Values estimated by a neural network for possibly hypothetical materials.

[ML-r2SCAN] Si(110) covered by BaGe, with In segregated at the interface: interface energy per unit area = 0.47 J/m²